Surrogate-model predictions.

We ran ML-r2SCAN on the K-Mg-Tc-La compound K3MgTc2La9 (P-3m1, trigonal) and found that its cohesive energy Ec is 3.45 eV per atom. When LiAgTiF6 (P321) is calculated with ML-r2SCAN, the cohesive energy Ec is 4.64 eV per atom. When LiZrTiTaC2S2 (P1, triclinic) is calculated with ML-r2SCAN, the cohesive energy Ec is 6.37 eV per atom. We ran ML-r²SCAN+rVV10 on K3Mg2H2F5 (Immm, orthorhombic) and found that its cohesive energy Ec is 3.88 eV per atom. We ran ML-r2SCAN on the cadmium bismuth gold oxide Cd5BiAuO2 (P1, triclinic) and found that its cohesive energy Ec is 2.43 eV per atom. We ran ML-r2SCAN on PtSb2P (Cm) and found that its cohesive energy Ec is 3.82 eV per atom. We ran ML-r2SCAN on Mn5In6Co5Cu6Si2 (Amm2) and found that its cohesive energy Ec is 3.70 eV per atom. When Ba4Ca2Hf3O10Se2 (P21/c, monoclinic) is calculated with ML-r2SCAN, the cohesive energy Ec is 6.39 eV per atom. When Cs2Ge2S3 (I213, cubic) is calculated with ML-r2SCAN, the cohesive energy Ec is 3.41 eV per atom. When Y2PdCoC (Pnnm) is calculated with ML-r2SCAN, the cohesive energy Ec is 5.48 eV per atom. When the Sr-Pd-Zn compound Sr3PdZn2 (C2/m, monoclinic) is calculated with ML-r2SCAN, the cohesive energy Ec is 2.42 eV per atom. When the Gd-Zr compound Gd3Zr7 (Cmmm, orthorhombic) is calculated with ML-r2SCAN, the cohesive energy Ec is 5.08 eV per atom. We ran ML-r2SCAN on Ag5F6 (C2/m) and found that its cohesive energy Ec is 2.99 eV per atom. When LuEuHf2N4 (I-4m2) is calculated with ML-r2SCAN, the cohesive energy Ec is 6.68 eV per atom. We ran ML-r²SCAN+rVV10 on Ba4Mg4Ga3FeS8 (I4mm, tetragonal) and found that its cohesive energy Ec is 4.25 eV per atom. We ran ML-r²SCAN+rVV10 on the tin bismuth selenide SnBi2Se4 (Imma, orthorhombic) and found that its cohesive energy Ec is 3.16 eV per atom.